Rough figures, taken from calculations and perturbed at random.

Density functional theory with approximate DFT-HSE06 puts the migration energy along [0 0 1] for As migration by the interstitial mechanism in Ga2O3 (C2/m, β-phase, charge +5) (remark: r2SCAN's barrier changed by +0.31 eV from the smaller supercell to the larger, so it may not be converged in the cell's size; In r2SCAN a form with the displaced host atom further from the guest, or the host further rearranged, lies up to 0.4 eV below the lowest compact form) at 1.35 eV.
The approximate r2SCAN+rVV10 with HSE06 band edges result for the conduction band offset ΔE$_c$ (positive if lower in SnSe$_2$) of BiOI on SnSe2 is about 0.2 eV.
If approximate DFT-HSE06 is used for Cl as an interstitial at the interface of Si0.5Ge0.5 on Si(110) (1.19×10¹⁴ per cm²) (remark: the alloy is an ordered stand-in), the resulting interfacial segregation energy (Si bulk reference) is about -0.21 eV.
In the approximate r2SCAN+rVV10 with HSE06 band edges description of 1L-MoSi$_2$N$_4$/1L-PtTe$_2$, the conduction band offset ΔE$_c$ (positive if lower in PtTe$_2$) is about 0.1 eV.
In the case of the Hg$_{0.375}$Zn$_{0.375}$Cd$_{0.25}$S$_{0.125}$Se$_{0.5625}$Te$_{0.3125}$/CdSe heterojunction grown on GaSb(001), the valence band offset ΔE$_v$ (positive if lower in CdSe) from approximate HSE06 with spin–orbit coupling is about 0.46 eV.
In the approximate r2SCAN+rVV10 with HSE06 band edges description of P$\bar{4}$m2 AlInAs$_2$(001) [zincblende (100)] on a P4/nmm SnO(001) substrate, the valence band offset ΔE$_v$ (positive if lower in SnO) is about 0.1 eV.
This section concerns substitutional Sn on the Al or Ga site at the AlAs/GaAs(001) heterointerface (areal density 1.56 × 10¹⁴ cm⁻²), whose bulk-to-interface segregation energy ΔE$_{seg}$ (AlAs bulk reference) in approximate DFT-r2SCAN is about 0.05 eV.
For the bulk-to-interface segregation energy ΔE$_{seg}$ (In$_{0.5}$Al$_{0.5}$As bulk reference) of substitutional Sb on the As or P site at the In$_{0.5}$Al$_{0.5}$As/InP(001) heterointerface (areal density 1.43 × 10¹⁴ cm⁻²), approximate DFT-HSE06 yields about -0.08 eV.
The approximate DFT-r2SCAN number for the 3D migration barrier of Se migration by the vacancy mechanism in ZnTe (F-43m, zinc-blende, on Te's site, paired with a vacancy of Te, charge 0) is 2.95 eV.
The ΔE$_{seg}$ (bulk reference) that approximate r2SCAN (VASP, relaxed, force limit: 0.01) assigns to Ga_Si at the a-Ti$_{0.33}$(Si,Ge)0.67/Si$_{0.5}$Ge$_{0.5}$ contact (sample 2, plane 2, site 1, neighbours: 2 Ge, 2 Si) is 0.26 eV.
Entry for Pt$_2$Si deposited on Si(110), with Al segregation (remark: this method failed its lab check): approximate r2SCAN with HSE06 band edges Schottky barrier height for electrons = 0.5 eV.
We report the approximate r2SCAN+rVV10 with HSE06 band edges conduction band offset ΔE$_c$ (positive if lower in BiTeBr) for 1L-GaSe/1L-BiTeBr as about 2.0 eV.
Note on Ge on Al's site next to N on O's site in alpha-Al2O3 (R-3c): relative energy of the most stable configuration found at 4.33 Å separation (q = 0, closest pair set to zero) with approximate DFT-r2SCAN is 0.9 eV.
Within approximate r2SCAN (Ansatz, on a learned potential's structure, grain ang: 15, mesh ang: 45, relaxed ang: 10), the E$_{seg}$ per defect for the S-segregated Σ5(210) boundary in Ir (interstitial position 1) comes to about -1.68 eV.
